crystal; space group; system; method; workfunction [eV]
palladium tin phosphide (Pd8SnP2); C2/m; (103) facet; ML-DFT (r2SCAN); 4.78